Estimates for ideal, clean interfaces

## Pt (111) in contact with RhSi (001)
ML-estimated r2SCAN+rVV10 results
remark: this method has passed no lab check, and failed one on pairs that react
reversible work per unit area to separate the interface into two free surfaces: 3.5 J/m^2